Properties predicted by machine learning

With ML-r²SCAN+rVV10, we obtain for glassy Hf–As (68 at.% Hf and 32 at.% As) (remark: a learned potential made the glass) a formation energy of -0.7 eV/atom.